Estimated by a model fitted to DFT

Q: What does ML-predicted r²SCAN+rVV10 give for Pr(0001) covered by Ti$_{3}$Al(0001)?
A: The interfacial work of separation is 2.6 J m⁻².

Q: What does ML-predicted r²SCAN+rVV10 give for MgSiAs$_{2}$(100) covered by hexagonal GaN(10$\bar{1}$0)?
A: The interfacial work of separation is 1.8 J m⁻².

Q: What does ML-predicted r²SCAN+rVV10 give for Zn(0001)/WO$_{3}$(001) (remark: this method failed a lab check: a work of adhesion's change between two substrates)?
A: The interfacial work of separation is 0.6 J m⁻².

Task: estimate the ML-predicted r²SCAN+rVV10 result for Mo$_{3}$B$_{2}$(201) covered by Ni$_{2}$Si(001).
Answer: interfacial work of separation 4.7 J m⁻²

Task: estimate the ML-predicted r²SCAN+rVV10 result for TiSi(210) covered by FeAl$_{6}$(111).
Answer: interfacial work of separation 2.6 J m⁻²

Q: What does ML-predicted r²SCAN+rVV10 give for InSb(110) covered by ScRh$_{3}$(100) (remark: this method failed a lab check: work of separation)?
A: The interfacial work of separation is 2.7 J m⁻².

Task: estimate the ML-predicted r²SCAN+rVV10 result for YZn(110) covered by Ta$_{5}$N$_{6}$(0001).
Answer: interfacial work of separation 2.4 J m⁻²

Task: estimate the ML-predicted r²SCAN+rVV10 result for Bi$_{4}$Te$_{3}$(10$\bar{1}$4) covered by NiF$_{2}$(100).
Answer: interfacial work of separation 0.4 J m⁻²